1. LaNb6Sn2Rh3C3 (P3m1): ML-r²SCAN α$_V$/3 at 300 K 7 10⁻⁶/K
2. C (carbon) (P6$_3$/mmc), dilute Sr solute: ML-r2SCAN+rVV10 ΔH$_{sol}$ (elemental solute reference) 7.5 eV
3. La$_2$Pd$_4$SnGe$_3$ (112) surface (P$\bar{4}$m2): ML-r²SCAN surface energy σ 1.0 J/m²
4. MgNiO$_3$ (R$\bar{3}$): ML-r²SCAN shear modulus of elasticity 103 GPa
5. amorphous lanthanum silicon bismuth titanium oxide (La$_{0.36}$Si$_{0.22}$Bi$_{0.22}$Ti$_{0.2}$O$_{1.71}$): ML-r2SCAN with HSE06's shift (remark: a learned potential made the glass; this method failed a lab check) predicted optical gap E$_{opt}$ from Tauc extrapolation 4.1 eV
6. Sc4CuGaAl2 (R-3m): ML-r²SCAN predicted bandgap 0.0 eV
7. K$_{0.5}$Ag$_{0.5}$Ta$_{0.75}$Nb$_{0.25}$O$_3$/Sr$_{0.5}$Pb$_{0.5}$HfO$_3$, strained to Ba$_{0.5}$Pb$_{0.5}$TiO$_3$ (001): an ML model of a dielectric-dependent hybrid+SOC (remark: this method failed a lab check) conduction-band edge of Sr$_{0.5}$Pb$_{0.5}$HfO$_3$ above that of K$_{0.5}$Ag$_{0.5}$Ta$_{0.75}$Nb$_{0.25}$O$_3$ 1.4 eV
8. Cu$_2$MgGeSe$_4$ (010) surface (Pc): an ML model of the study of adsorption in HSE06+D4 (starting from r2SCAN+rVV10's structures) O adsorption energy (HSE06+D4) 1.6 eV
9. Ho2Te3 (C2/m): ML-r²SCAN (remark: 4f levels left out) predicted bandgap 0.9 eV
10. BiAl0.5Lu0.5O3/YScO3, coherently strained to (001)-oriented SrTiO3: an ML model of a dielectric-dependent hybrid+SOC (remark: this method failed a lab check) conduction-band edge of YScO$_3$ above that of BiAl$_{0.5}$Lu$_{0.5}$O$_3$ 2.8 eV
11. Sn$_{15}$F$_{13}$BrO$_3$S (P2$_1$): ML-HSE06 predicted bandgap 2.4 eV
12. Na5Cr3Se8 (R-3m): ML-r2SCAN+rVV10 predicted bandgap 0.0 eV
13. CaSiO$_3$ (calcium metasilicate) (Pm$\bar{3}$m), (111) face, from the bulk band edges: ML-HSE06 VBM depth below vacuum 7.0 eV
14. TiGa$_3$/CdS(000$\bar{1}$) interface: ML-r²SCAN interface energy 0.5 J/m²
15. hexagonal MoC(10$\bar{1}$0) on an orthorhombic SrGa$_2$Te$_4$(110) substrate, coincidence cell 2: ML-r2SCAN+rVV10 (remark: this method failed a lab check) work of separation 1.1 J/m²
16. Li$_5$Mg$_3$TiN$_5$ (P1): ML-r²SCAN shear modulus of elasticity 75 GPa